Machine-learning estimates, not calculations

| crystal | functional | remark | ideal work of separation [J/m2] |
|---|---|---|---|
| orthorhombic SrH$_{2}$ (100) with a monoclinic Ir$_{4}$Si$_{5}$ (001) overlayer | estimated r2SCAN+rVV10 | this method failed a lab check: work of separation | 2.03 |
| tetragonal Bi$_{2}$O$_{2}$Se (112) with an orthorhombic Pd$_{7}$Se$_{4}$ (100) overlayer | estimated r2SCAN+rVV10 | this method failed a lab check: work of separation | 1.21 |
| trigonal MgI$_{2}$ (0001) with a monoclinic Ba$_{3}$As$_{14}$ (011) overlayer | estimated r2SCAN+rVV10 | - | 0.15 |
| orthorhombic Ta$_{3}$S$_{2}$ (010) with a bcc Mo (110) overlayer | estimated r2SCAN+rVV10 | - | 2.12 |
| monoclinic SrSiO$_{3}$ (11$\bar{1}$) with a cubic YbHg (100) overlayer | estimated r2SCAN+rVV10 | this method failed a lab check: work of separation | 1.03 |
| orthorhombic SrCaSn (100) with a rhombohedral AlF$_{3}$ (01$\bar{1}$2) overlayer | estimated r2SCAN+rVV10 | - | 0.65 |
| cubic ScSe (100) with a cubic Ca (100) overlayer | estimated r2SCAN+rVV10 | - | 1.11 |
| In (101) bonded to CeO$_{2}$ (110) | estimated r2SCAN+rVV10 | this method failed a lab check: a work of adhesion's change between two substrates | 1.28 |